Approximate values from a learned model for known or invented materials.

We ran ML-r2SCAN shifted to the HSE06 gap + spin-orbit coupling on Au3NF6 (Pbcm, orthorhombic) and found that its Abbe number is 9.2.
We ran ML-r2SCAN+rVV10 shifted to the HSE06 gap on K2AlBiH16N8 (P4/m) and found that its Abbe number is 23.9.
When KZnCl3 (P4/mbm) is calculated with ML-r2SCAN shifted to the HSE06 gap, the Abbe number is 44.5.
We ran ML-r2SCAN+rVV10 shifted to the HSE06 gap on O16H12Br2CuN8 (P-1) and found that its Abbe number is 48.8.